Estimates from a network trained on simulations for materials that may not exist (not calculations)

Crystal, Space group, Functional, Remark, Minimum lattice thermal conductivity κ_min [W/(m·K)]
C16H8Cl2Cu2N4O2, No. 2, ML-r²SCAN+rVV10, -, 0.84
GdHf3C2As2, No. 156, ML-r²SCAN, "probably metallic, and in good metals electrons carry most of the heat", 0.96
PdZn, Pm-3m, ML-r²SCAN, "probably metallic, and in good metals electrons carry most of the heat", 0.83
Sr3AgZn, No. 221, ML-r²SCAN+rVV10, "probably metallic, and in good metals electrons carry most of the heat", 0.322
MnFeAlGe, No. 12, ML-r²SCAN, "probably metallic, and in good metals electrons carry most of the heat", 1.17
Ba12TiVAu2, No. 74, ML-r²SCAN, "probably metallic, and in good metals electrons carry most of the heat", 0.200
C14H24CuN2Te10S4, P-1, ML-r²SCAN+rVV10, -, 0.513
Ra5Au2O8, No. 139, ML-r²SCAN, -, 0.559
Hf3Rh2Ag, No. 65, ML-r²SCAN, "probably metallic, and in good metals electrons carry most of the heat", 0.607
CdAl2SiN4, No. 31, ML-r²SCAN+rVV10, -, 2.02
Ca4MnSb2, No. 140, ML-r²SCAN, -, 0.541
CeVTl, No. 62, ML-r²SCAN, "probably metallic, and in good metals electrons carry most of the heat", 0.483
MgPd4Ag4, No. 139, ML-r²SCAN, "probably metallic, and in good metals electrons carry most of the heat", 0.737
Li3AlP2, No. 64, ML-r²SCAN+rVV10, -, 1.49
Ti4GaSnC2, No. 111, ML-r²SCAN, "probably metallic, and in good metals electrons carry most of the heat", 1.47
Y3Zr3ZnCrSi, No. 160, ML-r²SCAN, "probably metallic, and in good metals electrons carry most of the heat", 0.692
Ba3PrTe3Cl3, No. 62, ML-r²SCAN, -, 0.403
Sn2ZnGeSe4, No. 82, ML-r²SCAN, -, 0.351
In3AuAs4, No. 71, ML-r²SCAN+rVV10, "probably metallic, and in good metals electrons carry most of the heat", 0.514
YTaSi3Ni, No. 139, ML-r²SCAN, "probably metallic, and in good metals electrons carry most of the heat", 1.18
Mg7In4IrPt15W, C2/m, ML-r²SCAN, "probably metallic, and in good metals electrons carry most of the heat", 0.752
Mn(TeO4)F, P-1, ML-r²SCAN+U, -, 1.10
SrRhSi3, No. 107, ML-r²SCAN, "probably metallic, and in good metals electrons carry most of the heat", 0.97
Ba2NiPdO6, P21/c, ML-r²SCAN+U, -, 0.89